Task: estimate the ML-r²SCAN result for As4Se5 (No. 11).
Answer: electronic permittivity by r2SCAN 8.5

Task: estimate the ML-r²SCAN result for Zr2Ni2GaSb (R3m).
Answer: electronic permittivity by r2SCAN 20.3

Q: What does ML-HSE06 give for terbium metaborate (No. 29)?
A: The electronic permittivity is 3.24.

Q: What does ML-r2SCAN+U and HSE06 give for HgRbF6 (No. 62)?
A: The electronic permittivity is 2.81.

Q: What does ML-HSE06 give for In3O5 (No. 1)?
A: The electronic permittivity is 4.33.

Task: estimate the ML-r2SCANh result for Al5Ga5Sb8P2 (No. 3).
Answer: electronic permittivity 10.8

Task: estimate the ML-HSE06 result for Cu11B8O23 (No. 2).
Answer: electronic permittivity 3.37

Task: estimate the ML-r2SCAN+U and HSE06 result for Zr2O6C (No. 2).
Answer: electronic permittivity 3.82

Task: estimate the ML-r2SCANh result for Ga3MgTe4 (No. 164).
Answer: electronic permittivity 7.56

Task: estimate the ML-PBE0 result for BAsO3 (No. 62).
Answer: electronic permittivity 2.94

Task: estimate the ML-HSE06 result for Sc4Y3LuO12 (No. 6).
Answer: electronic permittivity 4.05

Q: What does ML-r²SCAN give for KVP2S7 (C2)?
A: The electronic permittivity by r2SCAN is 5.09.

Q: What does ML-r2SCANh give for CdBa2S3 (No. 62)?
A: The electronic permittivity is 4.88.

Task: estimate the ML-r²SCAN result for Ga2TlNaTe4 (No. 97).
Answer: electronic permittivity 9.8

Task: estimate the ML-HSE06 result for Sr2InNbO6 (Fm-3m).
Answer: electronic permittivity 4.03

Task: estimate the ML-r2SCAN and r2SCAN+rVV10 result for Pb2Tl6CsI8Br3 (No. 14).
Answer: electronic permittivity 5.23

Q: What does ML-r²SCAN give for C26H19N3O6 (C2)?
A: The electronic permittivity is 3.07.

Task: estimate the ML-HSE06, on the structure from r2SCAN result for Ti4Y2O11 (No. 167).
Answer: electronic permittivity in HSE06 5.23

Q: What does ML-r2SCAN and r2SCAN+rVV10 give for InCa3B2As4P (No. 166)?
A: The electronic permittivity is 9.3.

Q: What does ML-r²SCAN give for Ba3BP3O12 (No. 73)?
A: The electronic permittivity is 2.71.

Task: estimate the ML-r2SCANh result for W3GdLaO12 (No. 8).
Answer: electronic permittivity 3.31

Q: What does ML-HSE06 give for ZnCaBaP2 (No. 36)?
A: The electronic permittivity is 8.3.

Task: estimate the ML-r2SCAN and HSE06 result for AlIn2GaBr3Cl3 (P4/m).
Answer: electronic permittivity 4.14

Task: estimate the ML-r2SCAN+U and HSE06 result for Mo2CrInO8 (No. 176).
Answer: electronic permittivity 3.94

Task: estimate the ML-HSE06 result for HgMn6O13 (R-3).
Answer: electronic permittivity 6.21

Task: estimate the ML-HSE06 result for Ti2La3LiO9 (No. 14).
Answer: electronic permittivity 4.61

Task: estimate the ML-r2SCAN and r2SCAN+rVV10 result for Ba4OSe2S (No. 74).
Answer: electronic permittivity 4.62

Task: estimate the ML-r²SCAN result for TiOS (No. 198).
Answer: electronic permittivity by r2SCAN 10.9

Q: What does ML-r²SCAN give for Rb2Li2SiO4 (P-1)?
A: The electronic permittivity is 2.62.

Q: What does ML-HSE06, on the structure from r2SCAN+U give for ScVO3 (No. 167)?
A: The electronic permittivity is 4.76.

Task: estimate the ML-HSE06, on the structure from r2SCAN+rVV10 result for Al2GeSe (No. 33).
Answer: electronic permittivity in HSE06 9.0

Q: What does ML-HSE06, on the structure from r2SCAN give for chromium(III) phosphate (No. 63)?
A: The electronic permittivity is 3.49.